Predictions of a model fitted to DFT for real and hypothetical materials (not first-principles results)

crystal & space group & case & theory & defect formation enthalpy ΔH_f [eV] \\
\hline
C19H16ClNO3 & No. 4 & V_H^{0} center, H-rich growth conditions & ML-r2SCAN & 1.80 \\
Ba2CaBN3 & No. 123 & V_N^{0} center, N-rich growth conditions & ML-r2SCAN & 2.44 \\
Y2AuAl & No. 166 & V_Au^{0} center, Au-rich growth conditions & ML-r2SCAN+rVV10 & 2.17 \\
Hf4MgGa5 & No. 123 & V_Hf^{0} center, Hf-rich growth conditions & ML-r2SCAN & 1.00 \\